# A fitted model's guesses for materials that may not exist

According to ML-r2SCAN, Sr2EuPtO6 in P21/c has a density of states at the Fermi energy of 0.49 per eV per atom. According to ML-r2SCAN, NiRh2S2 in Ibam has a density of states at the Fermi energy of 0.32 per eV per atom. According to ML-PBEsol, CrMnNi2 in I4/mmm has a density of states at the Fermi energy of 0.9 per eV per atom. At the ML-r2SCAN level, UNi2Ir3Rh2 in Fd-3m shows a density of states at the Fermi energy of 1.0 per eV per atom. According to ML-r2SCAN, NbPdAl2 in P4/mmm has a density of states at the Fermi energy of 0.36 per eV per atom. According to ML-r2SCAN, Ta2Fe5PB2 in P4/mbm has a density of states at the Fermi energy of 0.35 per eV per atom. According to ML-r2SCAN, La4Pa4Pd3Au2 in I4/mmm has a density of states at the Fermi energy of 1.0 per eV per atom. At the ML-r2SCAN level, N4MnRu5 in P4/mmm shows a density of states at the Fermi energy of 0.51 per eV per atom. At the ML-BEEF-vdW level, Y7Cu2Au in Cmc21 shows a density of states at the Fermi energy of 1.0 per eV per atom. At the ML-r2SCAN level, Tl4Ru4O13 in P-6m2 shows a density of states at the Fermi energy of 0.24 per eV per atom. According to ML-r2SCAN, La2Ge3P in Imm2 has a density of states at the Fermi energy of 0.42 per eV per atom. At the ML-r2SCAN+rVV10 level, Ca2ZrMn3Pd3 in P-3m1 shows a density of states at the Fermi energy of 0.60 per eV per atom. At the ML-PBEsol level, Y5Cu2Te2 in Cmce shows a density of states at the Fermi energy of 1.0 per eV per atom. At the ML-r2SCAN+rVV10 level, NbPd2CoP3 in P21/m shows a density of states at the Fermi energy of 0.36 per eV per atom. According to ML-r2SCAN, Y3Pt2Mg in Cmmm has a density of states at the Fermi energy of 0.6 per eV per atom. At the ML-r2SCAN level, Ti7Nb12Pb2W2 in R-3m shows a density of states at the Fermi energy of 1.1 per eV per atom.